Neither calculated nor measured, every value below is a machine-learned model's estimate of what the named method would find. Some random noise has been added.

ML-estimated r2SCAN relaxed separation work (lower of the values for leaving the impurity on the film or on the substrate) for the interface between Cu(001) and V-ended V2AlC(0001) (211 MAX structure) containing B impurities at 1.2e15 cm⁻² (remark: not checked against measurements): 3.0 J/m².
Note that the ML-estimated r2SCAN+rVV10 work of separation (relaxed, with the impurity staying on whichever surface gives the lower energy) for the CuPd(110)/tetragonal zirconia-type HfO2(101) junction incorporating a sheet density of 5.6e14 F atoms per cm² (remark: this method failed a lab check: a work of adhesion's change between two substrates) is about 1.4 J/m2.
The ML-estimated r2SCAN number for the relaxed work of separation (cost per unit area of detaching the film, with the impurity on the more favourable face) of Au(111) in contact with BaO-ended BaZrO3(001) (cubic perovskite structure) across an interface containing Al at an areal density of 5.1 nm^-2 (remark: not checked against measurements) is 1.7 J/m2.
Method: ML-estimated r2SCAN+rVV10; property: interfacial work of separation; structure: In(101)/NbSi2(0001) (C40 structure) with 12.6 N atoms per square nanometre between film and substrate (remark: this method has passed no lab check, and failed one on pairs that react); value: 1.0 J/m².
The value we adopt for the ML-estimated r2SCAN+rVV10 relaxed work of adhesion of the Zn(0001)-on-C-ended WC(0001) (tungsten carbide structure) interface carrying O at an areal density of 9.8 nm^-2 (remark: this method has passed no lab check, and failed one on pairs that react) is 1.7 J/m².
We consider an overlayer of Pd(001) on fluorite-type CdF2(111) with N at 6.4 atoms per nm² at the buried interface (remark: not checked against measurements), for which the ML-estimated r2SCAN relaxed interfacial work of separation is 0.37 J/m².
We report the ML-estimated r2SCAN relaxed work of adhesion for the Ta(110)/AlF3(10-10) (rhombohedral trifluoride structure) interface after the addition of Ti at a coverage of 0.38 ML (remark: not checked against measurements) as about 1.2 J/m².
Result for the Ni(111)/tetragonal zirconia-type ZrO2(101) interface with an amount of S equivalent to 1/3 ML (remark: this method failed a lab check: a work of adhesion's change between two substrates), ML-estimated r2SCAN+rVV10 level, relaxed separation work (lower of the values for leaving the impurity on the film or on the substrate): 0.6 J/m2.
